6H-SiC (000-1)/PtSn4 interface by ML-r²SCAN with HSE06 band edges (remark: this method failed a lab check) -> E_c − E_F at the interface 2.1 eV
ordered K0.875Li0.125AlNi2O6 (R3) by ML-r²SCAN+U -> elastic shear modulus 37 GPa
β-(AlxGa1−x)2O3 (x = 0.125)/β-(ScxGa1−x)2O3 (x = 0.125), (001) orientation, at the in-plane lattice constant of β-Al0.5Ga1.5O3 by an ML model of a dielectric-dependent hybrid+SOC (remark: this method failed a lab check) -> valence-band edge of β-Al0.25Ga1.75O3 above that of β-Sc0.25Ga1.75O3 0.0 eV
As4Ga2GeZn (I-4) by ML-r²SCANh -> static dielectric constant 13
PbS (100)/LaOF (001) stack, lattice match 2 by ML-r²SCAN+rVV10 (remark: this method failed a lab check) -> work of interfacial separation 0.7 J/m²
HfMo7N12 (Cmcm) by ML-r2SCAN -> elastic shear modulus 159 GPa
Al11NdPtRh2 (Cmcm) by ML-r2SCAN -> ω_p 3.5 eV
crystalline Ti3WN4–Al2O3 interface by ML-r2SCAN (remark: a learned potential made the glass) -> work of separation W_sep without relaxation 1.4 J/m²
Si1−xGex (x = 0.71875)/Si0.59375Ge0.3125Sn0.09375, (001) orientation, at the in-plane lattice constant of Si0.25Ge0.75 by ML-HSE06+SOC (remark: this method failed a lab check) -> conduction-band edge of Si0.59375Ge0.3125Sn0.09375 above that of Si0.28125Ge0.71875 -0.2 eV
Cs8In8PdTl3 (R-3c) by ML-r2SCAN -> r2SCAN-calculated ε_inf 10
InGaP2S8 (P222) by ML-r²SCAN+rVV10 (remark: without LO-TO splitting) -> top zone-centre optical mode 579 cm⁻¹
BaS4O13 (Ima2), (100) surface by ML-r2SCAN -> ionization potential (IP) 8.9 eV
KNa2Se4Ta (Fddd) by ML-r²SCAN+rVV10 -> electron effective mass 1.5 m_0
Pd (111)/zinc blende-type BAs (110) interface by ML-r²SCAN+rVV10 with HSE06 band edges -> E_c − E_F at the interface 1.6 eV
Au9SrZn2 (I41/amd), migration of the Au vacancy, path: the easiest by ML-r²SCAN on a learned potential's paths -> migration energy barrier 0.4 eV
amorphous Si95Ni5 oxynitride with 47% N by ML-r²SCAN+rVV10 (remark: a learned potential made the glass) -> ΔE_form -1.9 eV atom⁻¹